Within ML-r2SCAN, ZnRu3Y4 (#44) is found to have a reflectance (λ = 633 nm) of 58 %.
In9LaMg2 (#123) was studied in ML-r2SCAN, where its reflectance (λ = 633 nm) equals 84 %.
ZnNi4Nb3 (#123) was studied in ML-r2SCAN, where its reflectance (λ = 633 nm) equals 60 %.
LaZr3S (#62) was studied in ML-r2SCAN, where its reflectance (λ = 633 nm) equals 57 %.
Cu4ScLaP4 (#164) was studied in ML-r2SCAN, where its reflectance (λ = 633 nm) equals 41 %.
Within ML-r2SCAN, Rh12Sc4P (#123) is found to have a reflectance (λ = 633 nm) of 62 %.
ZnInCoV (#99) was studied in ML-r2SCAN, where its reflectance (λ = 633 nm) equals 56 %.
Within ML-r2SCAN, AlTm2 (#194) is found to have a reflectance (λ = 633 nm) of 54 %.
Within ML-r2SCAN, Hf5Si2Sn3As5 (#8) is found to have a reflectance (λ = 633 nm) of 50 %.
TiMo5Nb6 (#71) was studied in ML-r2SCAN, where its reflectance (λ = 633 nm) equals 61 %.
AlPt3Ni12 (#123) was studied in ML-r2SCAN, where its reflectance (λ = 633 nm) equals 69 %.
Au5SnMg6 (#215) was studied in ML-r2SCAN, where its reflectance (λ = 633 nm) equals 86 %.
IrZr2Hf (#63) was studied in ML-r2SCAN, where its reflectance (λ = 633 nm) equals 58 %.
YSc2ZrC4 (R3m) was studied in ML-r2SCAN, where its reflectance (λ = 633 nm) equals 47 %.
Within ML-r2SCAN, Mg3Zr3Pa2Cr8Mo6C11 (Pmn21) is found to have a reflectance (λ = 633 nm) of 53 %.
Within ML-r2SCAN, Li2MgZn2GeRh2 (#14) is found to have a reflectance (λ = 633 nm) of 54 %.